Estimated by a model fitted to DFT

ML-estimated r²SCAN+rVV10 predicts that the tetragonal Ti<sub>5</sub>Se<sub>4</sub>(100)/CrB-type TaB(010) interface has a work of separation W<sub>sep</sub> of 2.27 J/m². ML-estimated r²SCAN+rVV10 gives P63/mmc Ti(10-10) on P4/nmm LaOF(001) (remark: this method failed a lab check: work of separation) a work of separation W<sub>sep</sub> of 1.56 J/m². ML-estimated r²SCAN+rVV10 predicts that Cmcm YGe3(010) on P63/mcm Ti5Si3(10-10) has a work of separation W<sub>sep</sub> of 3.32 J/m². ML-estimated r²SCAN+rVV10 gives the trigonal TiTe<sub>2</sub>(0001)/chalcopyrite-type CuPN<sub>2</sub>(100) interface (remark: this method failed a lab check: work of separation) a work of separation W<sub>sep</sub> of 0.58 J/m². ML-estimated r²SCAN+rVV10 predicts that the 3C-Ag(110)/cubic Y<sub>2</sub>Ti<sub>2</sub>O<sub>7</sub>(110) interface (remark: this method failed a lab check: work of separation) has a work of separation W<sub>sep</sub> of 0.69 J/m². ML-estimated r²SCAN+rVV10 gives Cc Cu2SiSe3(010) on P-4m2 AlGaAs2(112) [zincblende (110)] a work of separation W<sub>sep</sub> of 1.52 J/m². ML-estimated r²SCAN+rVV10 predicts that the cubic V<sub>3</sub>Sb(110)/orthorhombic Al<sub>2</sub>TiO<sub>5</sub>(010) interface (remark: this method failed a lab check: work of separation) has a work of separation W<sub>sep</sub> of 2.24 J/m². ML-estimated r²SCAN+rVV10 predicts that a film of BeS(110) [F-43m] on BaNiO3(10-10) [P63/mmc] has a work of separation W<sub>sep</sub> of 0.51 J/m².